ML estimates for materials that may not exist (not first-principles results):

ML-HSE06 on a learned potential's paths predicts that silver vacancy hopping in AgBa2GaSe4 (space group I-42m, #121) (ion charge: 1, path: the easiest) has an Em of 0.90 eV.